Estimates for ideal, clean interfaces

According to ML-r²SCAN+rVV10, the Ir(100) (Fm-3m)/TaAs(101) (I4_1md) interface has a work of separation of 4.97 J/m².
According to ML-r²SCAN+rVV10, the Pd(111) (Fm-3m)/CdCN2(01-12) (R-3m) interface (remark: this method failed a lab check: work of separation) has a work of separation of 1.24 J/m².
At the ML-r²SCAN+rVV10 level, the CuAu(101) (P4/mmm)/CdTe(110) (F-43m) interface (remark: this method failed a lab check: work of separation) shows a work of separation of 0.97 J/m².
According to ML-r²SCAN+rVV10, P42/mnm TiO2(100) on P-4m2 AlGaAs2(100) [zincblende (110)] has a work of separation of 0.64 J/m².
At the ML-r²SCAN+rVV10 level, Zn(0001) bonded to Ta-terminated ε-Fe2N-type Ta2N(0001) (remark: this method has passed no lab check, and failed one on pairs that react) shows a work of separation of 3.44 J/m².
According to ML-r²SCAN+rVV10, the MoSi2(001) (I4/mmm)/Nb(111) (Im-3m) interface has a work of separation of 4.54 J/m².
According to ML-r²SCAN+rVV10, the ScRh3(111) (Pm-3m)/Ba3P2O8(0001) (R-3m) interface (remark: this method failed a lab check: work of separation) has a work of separation of 0.92 J/m².
At the ML-r²SCAN+rVV10 level, Li(110) bonded to TaN(10−10) (tungsten carbide type) (remark: this method has passed no lab check, and failed one on pairs that react) shows a work of separation of 2.1 J/m².
According to ML-r²SCAN+rVV10, Fm-3m Cu(111) on Fm-3m ThN(111) has a work of separation of 3.18 J/m².
At the ML-r²SCAN+rVV10 level, the Li3P(0001) (P6_3/mmc)/Cs2PbCl6(111) (Fm-3m) interface shows a work of separation of 1.32 J/m².
At the ML-r²SCAN+rVV10 level, P63/mmc Cr2AlC(0001) on R-3c Al6Ge5(10-11) (remark: this method failed a lab check: work of separation) shows a work of separation of 3.51 J/m².
At the ML-r²SCAN+rVV10 level, Fd-3m LaNi2(111) on C2/m NbSb2(001) shows a work of separation of 2.39 J/m².
According to ML-r²SCAN+rVV10, Pnma ZrGe(001) on R-3m Tl2O(0001) (remark: this method failed a lab check: work of separation) has a work of separation of 0.82 J/m².
According to ML-r²SCAN+rVV10, the TaC(100) (Fm-3m)/Dy2O2Te(103) (I4/mmm) interface (remark: this method failed a lab check: work of separation) has a work of separation of 1.17 J/m².
According to ML-r²SCAN+rVV10, the HoRh(100) (Pm-3m)/PdCoO2(0001) (R-3m) interface has a work of separation of 5.51 J/m².
At the ML-r²SCAN+rVV10 level, the SrMg(100) (Pm-3m)/NaN3(01-12) (R-3m) interface (remark: this method failed a lab check: work of separation) shows a work of separation of 0.57 J/m².
At the ML-r²SCAN+rVV10 level, the InF3(01-12) (R-3c)/LaTaO4(001) (P2_1/c) interface shows a work of separation of 1.2 J/m².
According to ML-r²SCAN+rVV10, the Mo(111) (Im-3m)/TbHg(110) (Pm-3m) interface has a work of separation of 3.09 J/m².
According to ML-r²SCAN+rVV10, the Co2MnSi(211) (Fm-3m)/Co2FeSi(100) (Fm-3m) interface has a work of separation of 4.41 J/m².
At the ML-r²SCAN+rVV10 level, the LaNi2(110) (Fd-3m)/ScNbO4(110) (P2/c) interface (remark: this method failed a lab check: work of separation) shows a work of separation of 1.9 J/m².
At the ML-r²SCAN+rVV10 level, the Ag3Sn(021) (Pmmn)/RuAl(110) (Pm-3m) interface shows a work of separation of 2.69 J/m².
According to ML-r²SCAN+rVV10, the La(0001) (P6_3/mmc)/MgPd(110) (Pm-3m) interface has a work of separation of 2.19 J/m².
At the ML-r²SCAN+rVV10 level, the Co2FeGa(100) (Fm-3m)/Pd3Te2(010) (Cmcm) interface shows a work of separation of 3.07 J/m².
At the ML-r²SCAN+rVV10 level, the MoO2(010) (P2_1/c)/BaMg2Sb2(0001) (P-3m1) interface (remark: this method failed a lab check: work of separation) shows a work of separation of 1.02 J/m².